{"compound": "BaGaF5", "space_group": "P212121", "system": "Se on F's site", "method": "ML-r2SCAN with HSE06 band edges", "remark": "further charges may be stable", "transition level above valence band (+1/0) [eV]": 3.65}
{"compound": "La3YO6", "space_group": "R-3", "method": "ML-r2SCAN", "bulk modulus [GPa]": 123}
{"compound": "ZrRh6Mg2", "space_group": "Pa-3", "method": "ML-PBEsol", "predicted band gap [eV]": 0.00}
{"compound": "Sc3Zn3Cu2Ir2Ru4", "space_group": "Pbcm", "method": "ML-r2SCAN", "formation energy [eV/atom]": -0.40}
{"compound": "CaAg(SeO3)2", "space_group": "C2/c", "method": "ML-r2SCAN", "remark": "without LO-TO splitting", "highest zone-center phonon [cm-1]": 839}
{"compound": "C8H10K2O2Zn(010)", "space_group": "C2/c", "system": "from the bulk band edges", "method": "ML-r2SCAN+rVV10", "ionization potential [eV]": 5.57}
{"compound": "Hf5Ga3 on Ga2AsP(001)", "method": "ML-r2SCAN with HSE06 band edges", "remark": "this method failed a lab check", "electron barrier [eV]": 0.95}
{"compound": "NiTi2TaN5", "space_group": "Cmcm", "method": "ML-r2SCAN", "predicted band gap [eV]": 0.00}
{"compound": "crystalline TaNbN2/a-ZrO2 interface, interfacial oxygen 7 nm⁻²", "method": "ML-r2SCAN", "remark": "a learned potential made the glass; this method failed a lab check", "effective work function [eV]": 5.09}
{"compound": "Ba2CuTaNb2O10", "space_group": "P4/mmm", "method": "ML-HSE06", "remark": "without LO-TO splitting", "highest zone-center phonon [cm-1]": 898}
{"compound": "a-Al2O3–P2O5–SiO2 (50.4 mol% Al2O3, 20.5 mol% P2O5, 29.1 mol% SiO2)", "method": "ML-r2SCAN+rVV10", "remark": "a learned potential made the glass", "Young's modulus [GPa]": 91}
{"compound": "Sr6Au2B", "space_group": "Pnnm", "method": "ML-HSE06", "predicted band gap [eV]": 0.00}
{"compound": "RbCoAs(001)", "space_group": "P4/nmm", "method": "ML-r2SCAN", "work function [eV]": 2.31}
{"compound": "R-3m CdCl2(0001) on I4/mcm BaTe2(112)", "method": "ML-r2SCAN+rVV10 with HSE06 band edges", "valence offset (film less substrate) [eV]": -4.55}
{"compound": "TiYB4", "space_group": "P6/mmm", "method": "ML-r2SCAN", "formation energy [eV/atom]": -0.86}
{"compound": "Cd2Si3Se6S2", "space_group": "P2", "system": "(120) surface, from the bulk band edges", "method": "ML-HSE06", "ionization potential [eV]": 6.86}
{"compound": "SrZn3Cu2O6", "space_group": "I4_1/a", "method": "ML-r2SCAN+U", "formation energy [eV/atom]": -1.59}
{"compound": "SrBaPt2", "space_group": "P4/mmm", "method": "ML-r2SCAN", "shear modulus [GPa]": 23.5}
{"compound": "Ca3Ga2O6(100)", "space_group": "I4/mmm", "method": "ML-r2SCAN", "ionization potential [eV]": 4.87}
{"compound": "a-B2O3–HfO2–TiO2 (27.4 mol% B2O3, 43.3 mol% HfO2, 29.3 mol% TiO2)", "method": "ML-r2SCAN with HSE06's shift", "remark": "a learned potential made the glass; this method failed a lab check", "predicted Tauc gap [eV]": 4.36}
{"compound": "Zn3MoO6", "space_group": "Pnma", "method": "ML-r2SCAN", "shear modulus [GPa]": 44.5}
{"compound": "Rb2TlScF6", "space_group": "Fm-3m", "method": "ML-r2SCAN", "electron effective mass [m_e]": 1.23}
{"compound": "Li2AgF3", "space_group": "C2/c", "method": "ML-r2SCAN", "predicted band gap [eV]": 2.53}
{"compound": "a-SiO2–P2O5–TiO2 (75.1 mol% SiO2, 10.5 mol% P2O5, 14.4 mol% TiO2)", "method": "ML-r2SCAN+rVV10", "remark": "a learned potential made the glass", "formation energy [eV/atom]": -2.87}